At the ML-r2SCAN level, amorphous Bi oxynitride with 83% N (remark: a learned potential made the glass) shows a static dielectric constant of 28.0. According to ML-r2SCAN+rVV10, monolayer phosphorene on Bi(0001) has a unrelaxed work of separation of 0.36 J/m². At the ML-r2SCAN level, the (010) TbSb3O6 surface (space group Pc) (remark: 4f levels left out) shows an ionization potential of 5.82 eV. According to ML-r2SCAN with HSE06's shift, a-Ge0.1Te0.59S0.31 (remark: a learned potential made the glass; this method failed a lab check) has an estimated Tauc gap of 0.70 eV. According to ML-r2SCAN+rVV10, monolayer SnS2 on Os(0001) has a unrelaxed work of separation of 5.95 J/m². At the ML-r2SCAN with HSE06 band edges level, a hafnium vacancy defect (Vac(Hf)) in Hf7Ba2O16 (space group I4mm) (defect formation energy minimized over growth conditions) (remark: further charges may be stable) shows a formation energy with Fermi level in mid gap of 1.61 eV. At the ML-r2SCAN+rVV10 level, Dy2CF2 (space group R-3m) shows a bulk modulus of 95 GPa. According to an ML model of the study of adsorption in HSE06 (starting from r2SCAN's structures), the (10-10) surface of V3Se4 (space group P63/m) has an adsorption energy of H by HSE06 of -0.90 eV.